Estimates for ideal, clean interfaces

## Pd (110) on a SrP (10-10) substrate
ML-r2SCAN+rVV10 results
remark: this method failed a lab check: work of separation
work of separation: 2.9 J/m²

## Mo3Si (100) on a V3Sb (100) substrate
ML-r2SCAN+rVV10 results
work of separation: 5.1 J/m²

## I-42d CuInS2(101) on Pnnm RuSb2(010)
ML-r2SCAN+rVV10 results
work of separation: 0.8 J/m²

## Pnma Sr3GeO(100) on R-3m RbHoS2(0001)
ML-r2SCAN+rVV10 results
work of separation: 0.9 J/m²

## CoSi2 (110) on a Cu2WS4 (001) substrate
ML-r2SCAN+rVV10 results
remark: this method failed a lab check: work of separation
work of separation: 0.5 J/m²

## TiO2-terminated cubic perovskite-type SrTiO3 (001) with a Sr (001) overlayer
ML-r2SCAN+rVV10 results
remark: this method failed a lab check: a work of adhesion's change between two substrates
work of separation: 1.9 J/m²

## Nd2O2Se (01-11) on a RbDyS2 (10-11) substrate
ML-r2SCAN+rVV10 results
work of separation: 0.9 J/m²

## LaGa2 (10-12) on a HfB2 (10-11) substrate
ML-r2SCAN+rVV10 results
work of separation: 2.3 J/m²

## Ba2ZrS4 (001) on a Rb2SnCl6 (100) substrate
ML-r2SCAN+rVV10 results
work of separation: 0.3 J/m²

## Cu3Ge (001) on a ScSb (100) substrate
ML-r2SCAN+rVV10 results
work of separation: 1.6 J/m²

## SrAgP (10-10) on a Ba3P4 (110) substrate
ML-r2SCAN+rVV10 results
work of separation: 0.8 J/m²

## HfW2 (110) on an IrO2 (100) substrate
ML-r2SCAN+rVV10 results
work of separation: 5.9 J/m²

## AlInP2 (112) [zincblende (110)] on a LaTaO4 (100) substrate
ML-r2SCAN+rVV10 results
work of separation: 1.2 J/m²

## Co2MnSi (111) on a Pd (111) substrate
ML-r2SCAN+rVV10 results
work of separation: 4.2 J/m²

## Li (110) on a Ca2SiO4 (100) substrate
ML-r2SCAN+rVV10 results
remark: this method failed a lab check: work of separation
work of separation: 1.1 J/m²

## Li (100) on a Na (111) substrate
ML-r2SCAN+rVV10 results
work of separation: 0.6 J/m²